Surrogate-model predictions for possibly hypothetical materials (not simulated directly)

We ran ML-DFT-HSE06 on neutral V_Th in ThScCsBTe₂ (P3m1, no. 156) (Th-rich conditions) and found that its formation energy E_f is 3.16 eV.
When neutral V_N in Ti₈N₅ (P4̄m2, no. 115) (N-rich conditions) is calculated with ML-DFT-r2SCAN, the formation energy E_f is 3.49 eV.
We ran ML-DFT-r2SCAN on neutral V_Ge in Fe₄YGe₂ (P4₂/mnm, no. 136) (Ge-rich conditions) and found that its formation energy E_f is 2.46 eV.
We ran ML-DFT-PBEsol on a neutral N vacancy in LuCaN2 (R-3m) (N-rich) and found that its formation energy E_f is -0.35 eV.